Surrogate-model predictions

According to ML-predicted HSE06, an extra, interstitial C atom beside S substituting for O in α-quartz SiO2 has an energy lowering upon pairing, S_O(0) + C_i(0) → S_O–C_i(0) of 1.07 eV.